Neural-network predictions for possibly hypothetical materials:

Au₃Pd₂Mg₄ in #164 by ML-r²SCAN => K0 104 GPa
Sc6Nb6V7C17 in P-6 by ML-r²SCAN => K0 226 GPa
AlAs₀.₈₇₅P₀.₁₂₅–AlAs₀.₄₃₇₅P₀.₅₆₂₅ heterointerface, pseudomorphic on Al₀.₉₃₇₅Ga₀.₀₆₂₅As(001) by ML-HSE06 + SOC (remark: this method failed a lab check) => valence band offset (AlAs₀.₈₇₅P₀.₁₂₅ relative to AlAs₀.₄₃₇₅P₀.₅₆₂₅) 0.13 eV
ErPS4 in I41/acd, O on S's site by ML-r2SCAN+rVV10 with HSE06 band edges (remark: further charges may be stable; 4f levels left out) => acceptor level (0/-) above Ev 3.13 eV
Bi₂Cu₅TlLi₄Te₃(0001) surface in #166 by ML-r²SCAN => r²SCAN adsorption energy of O 1.10 eV
single-layer MoTe₂ in contact with Au (111) by ML-r2SCAN+rVV10 with HSE06 band edges (remark: this method failed a lab check) => Schottky barrier Φn 0.62 eV
La₃Rh₂C₂N₃ in #99 by ML-r²SCAN => estimated band-gap energy 0.00 eV
MoSc₅N₅ in #12, Nᵢ diffusion, path: the easiest by ML-r2SCAN on a learned potential's paths => Em 2.45 eV
Al₅Ce₂Ba in #194 by ML-r²SCAN => K0 52 GPa
BaCaS₂O₈ in #148 by ML-r2SCAN+U => K0 51.9 GPa
Sc₂Ag₂GeS₆ in #9 by ML-r²SCAN => low-frequency dielectric constant 14.5
Y2OSe2 in P21/c by ML-HSE06 => ε∞ 6.10